Surrogate-model predictions:

We ran ML-r²SCAN+rVV10 on a-Ga–Sb–Se (24 at.% Ga, 5 at.% Sb and 71 at.% Se) (remark: a learned potential made the glass) and found that its density is 4.66 g/cm³.
When amorphous Si28Te25Se47 is calculated with ML-r²SCAN+rVV10 (remark: a learned potential made the glass), the density is 3.79 g/cm³.
When amorphous As37Ag6Se57 is calculated with ML-r²SCAN+rVV10 (remark: a learned potential made the glass), the density is 4.77 g/cm³.
When a-AlSiCaO$_x$ (Al:Si:Ca = 52:44:4) is calculated with ML-r²SCAN+rVV10 (remark: a learned potential made the glass), the density is 2.66 g/cm³.
We ran ML-r²SCAN+rVV10 on amorphous Zr65Ge35 oxide (remark: a learned potential made the glass) and found that its density is 5.06 g/cm³.
When amorphous gallium aluminum indium oxide (Ga$_{0.68}$Al$_{0.26}$In$_{0.06}$O$_{1.5}$) is calculated with ML-r²SCAN+rVV10 (remark: a learned potential made the glass), the density is 4.85 g/cm³.
When a-ZnWSiGeO$_x$ (Zn:W:Si:Ge = 65:15:11:9) is calculated with ML-r²SCAN+rVV10 (remark: a learned potential made the glass), the density is 5.41 g/cm³.
We ran ML-r²SCAN+rVV10 on a-AlZrHfO$_x$ (Al:Zr:Hf = 47:35:18) (remark: a learned potential made the glass) and found that its density is 5.42 g/cm³.
We ran ML-r²SCAN+rVV10 on a-Al-Si-O-N (cation ratio Al:Si = 54:46, N/(N+O) = 0.51) (remark: a learned potential made the glass) and found that its density is 3.00 g/cm³.
When amorphous phosphorus silicon niobium oxide (Si/(P+Si+Nb) = 0.11, Nb/(P+Si+Nb) = 0.06) is calculated with ML-r²SCAN+rVV10 (remark: a learned potential made the glass), the density is 2.69 g/cm³.
When a-SiYTiO$_x$ (Si:Y:Ti = 38:32:30) is calculated with ML-r²SCAN+rVV10 (remark: a learned potential made the glass), the density is 3.79 g/cm³.
We ran ML-r²SCAN+rVV10 on a-Nb-Y-Al-O-N (cation ratio Nb:Y:Al = 64:23:13, N/(N+O) = 0.5) (remark: a learned potential made the glass) and found that its density is 5.12 g/cm³.
We ran ML-r²SCAN+rVV10 on a-GeS (atomic ratio Ge:S = 25:75) (remark: a learned potential made the glass) and found that its density is 2.48 g/cm³.
When a-Mg–Te (9 at.% Mg and 91 at.% Te) is calculated with ML-r²SCAN+rVV10 (remark: a learned potential made the glass), the density is 5.57 g/cm³.
When amorphous Zn/Sn-doped In$_2$O$_3$ (15 cation % Zn and 9 cation % Sn) is calculated with ML-r²SCAN+rVV10 (remark: a learned potential made the glass), the density is 6.74 g/cm³.
When a-Al-Hf-Mg-O-N (cation ratio Al:Hf:Mg = 65:23:12, N/(N+O) = 0.5) is calculated with ML-r²SCAN+rVV10 (remark: a learned potential made the glass), the density is 5.07 g/cm³.
When ZnTi amorphous alloy (atomic ratio Zn:Ti = 75:25) is calculated with ML-DFT-r2SCAN (remark: a learned potential made the glass), the density is 6.61 g/cm³.
When amorphous Cu53Hf41Al6 oxide is calculated with ML-r²SCAN+rVV10 (remark: a learned potential made the glass), the density is 7.64 g/cm³.
When a-In–Si–As (34 at.% In, 33 at.% Si and 33 at.% As) is calculated with ML-r²SCAN+rVV10 (remark: a learned potential made the glass), the density is 5.27 g/cm³.
We ran ML-r²SCAN+rVV10 on amorphous Si12Te57Se31 (remark: a learned potential made the glass) and found that its density is 4.86 g/cm³.
We ran ML-DFT-r2SCAN on Co–Y amorphous alloy (61 at.% Co and 39 at.% Y) (remark: a learned potential made the glass) and found that its density is 6.28 g/cm³.
When a-TiLaO$_x$ (Ti:La = 57:43) is calculated with ML-r²SCAN+rVV10 (remark: a learned potential made the glass), the density is 5.12 g/cm³.
We ran ML-r²SCAN+rVV10 on a-Zr–Sb–Te–Se (12 at.% Zr, 16 at.% Sb, 44 at.% Te and 28 at.% Se) (remark: a learned potential made the glass) and found that its density is 5.44 g/cm³.
We ran ML-r²SCAN+rVV10 on a-Ge–Te–Se (47 at.% Ge, 22 at.% Te and 31 at.% Se) (remark: a learned potential made the glass) and found that its density is 5.07 g/cm³.